According to ML-r²SCAN, the Rh–Y antisite pair in YRh3N2 (P6/mmm) (charge: 0) has an energy to exchange two nearby atoms of 3.68 eV.

At the ML-r²SCAN+rVV10 level, the V–Se antisite pair in V3Se5 (P-1) (charge: 0) shows an energy to exchange two nearby atoms of 4.66 eV.

At the ML-r²SCAN+rVV10 level, the Y–Sn antisite pair in Y4SnS4 (Pa-3) (charge: 0) shows an energy to exchange two nearby atoms of 5.63 eV.

At the ML-r²SCAN level, the O–Si antisite pair in MoSi2O7 (Pnc2) (charge: 0) shows an energy to exchange two nearby atoms of 9.28 eV.

According to ML-r²SCAN+rVV10, the Ag–Hg antisite pair in AgHg2InTe4 (I-42m) (charge: 0) has an energy to exchange two nearby atoms of 0.10 eV.

At the ML-r²SCAN level, the Sc–S antisite pair in Sc4CNS2 (P2/m) (charge: 0) shows an energy to exchange two nearby atoms of 7.95 eV.

According to ML-r²SCAN, the In–Zr antisite pair in In2ZrS5 (Pnma) (charge: 0) has an energy to exchange two nearby atoms of 1.05 eV.

At the ML-r²SCAN level, the Ta–Zr antisite pair in Zr2Ta (I4/mmm) (charge: 0) shows an energy to exchange two nearby atoms of 0.10 eV.

According to ML-r²SCAN+rVV10, the Ga–Ge antisite pair in Ge4Ga3 (R-3m) (charge: 0) has an energy to exchange two nearby atoms of 0.15 eV.

According to ML-r²SCAN, the Hg–Zn antisite pair in HgZn3Te4 (Pmn21) (charge: 0) has an energy to exchange two nearby atoms of 0.04 eV.

According to ML-r²SCAN, the Sr–Sn antisite pair in SrSn(VO4)2 (C2/m) (charge: 0) has an energy to exchange two nearby atoms of 3.69 eV.

At the ML-r²SCAN level, the Ba–La antisite pair in Ba2LaVO6 (P-6m2) (charge: 0) shows an energy to exchange two nearby atoms of 1.26 eV.